ML estimates for possibly hypothetical materials (not first-principles results)

Q: What does ML-r2SCAN give for YRuCuSi [F-43m]?
A: The interband contribution to ε2 at 1.5 eV is 17.2.

Task: estimate the ML-r2SCAN result for H2O2 [C2/m].
Answer: dE_g/dP 23 meV/GPa

Task: estimate the ML-r²SCAN+rVV10 result for a Zn(0001) coating on CoSi2(111) (fluorite type) (remark: this method failed a lab check).
Answer: equilibrium wetting angle θeq 0 deg

Task: estimate the ML-r2SCAN result for Ir12PtAg3 [P4/mmm, No. 123].
Answer: minimum plasma energy ħω_p 3.49 eV

Task: estimate the ML-r2SCAN result for TiTaPbC [R3m].
Answer: interband contribution to ε2 at 3 eV 15.5

Q: What does ML-r2SCAN give for HfTi2In [P4/mmm, No. 123]?
A: The C_abs/V of a small sphere in water (400–700 nm) is 15.7 μm²/μm³.

Task: estimate the ML-r2SCAN result for Be2SnGeP4 [I-4].
Answer: maximum shear piezoelectric charge constant 1.14 pC/N

Task: estimate the ML-r²SCAN + SOC result for K3SbS4 [P-1, No. 2].
Answer: magnitude of the conduction-band spin splitting 0.0 meV

Task: estimate the ML-HSE06 result for Cs2O2 [Pnma, No. 62].
Answer: refractive index anisotropy (Δn) 0.050

Task: estimate the ML-r²SCAN shifted to the HSE06 gap result for K2Ac2Hf3O10 [I4/mmm, No. 139].
Answer: α_dir(589 nm) 0.0 per μm

Task: estimate the ML-r2SCAN result for TiVCo [Imma, No. 74].
Answer: imaginary part of the dielectric constant at a wavelength of 633 nm 33.0

Q: What does ML-r2SCAN give for Fe3Cu2Ir3 [P4/mmm, No. 123]?
A: The N(EF) is 0.541 per eV per atom.

Task: estimate the ML-r2SCAN result for Ca3Si2Ge2Ir4 [I-43m, No. 217].
Answer: atomisation energy per atom including spin-orbit effects 5.32 eV atom⁻¹

Q: What does ML-r2SCAN give for AsMnInSe3 [P2_1/m, No. 11]?
A: The mean-field ordering temperature is 354 K.

Q: What does ML-r2SCAN give for BaY24Sn10Au4 [P-3m1, No. 164]?
A: The interband contribution to ε2 at 1.25 eV is 22.4.

Q: What does ML-r²SCAN+rVV10 with HSE06 band edges give for a Sb2Te2Se(0001)/ZnTe(110) junction?
A: The CBM of Sb2Te2Se relative to ZnTe is -1.32 eV.

Task: estimate the ML-r2SCAN result for MgGa3Si2 [Pmma, No. 51].
Answer: E_coh 3.24 eV atom⁻¹

Task: estimate the ML-r2SCAN result for MgNi2(AsO4)2 [P2_1/c, No. 14].
Answer: polaron-renormalized electron effective mass 0.58 m_e

Q: What does ML-HSE06 give for HgIn2S4 [I-4, No. 82]?
A: The index of refraction (n) is 2.41.

Q: What does ML-r²SCAN shifted to the HSE06 gap give for NaAg3Th2O6 [C2/m, No. 12]?
A: The α_dir(589 nm) is 0.0 per μm.

Q: What does ML-r²SCAN+rVV10 give for CaRuBi2 [Cmcm, No. 63]?
A: The solar absorptance of an opaque sample is 48.0 %.

Q: What does ML-r2SCAN give for CaY4Zn5 [P4/mmm]?
A: The width of the hyperbolic frequency range is 0.000 eV.

Task: estimate the ML-r2SCAN result for SrAu4 [I4/mmm, No. 139].
Answer: fraction of daylight transmitted by a 10-nm-thick film 35.1 %

Task: estimate the ML-r2SCAN result for V8Rh [I4/mmm, No. 139].
Answer: energy gain of the FM state over the most stable alternative spin configuration 0 meV per magnetic atom